formula & symmetry & functional & maximum longitudinal piezoelectric stress coefficient [C m⁻²] \\
\hline
O$_{2}$Si$_{2}$SbP$_{3}$ & C2 & ML-r²SCAN+rVV10 and r²SCAN & 0.4 \\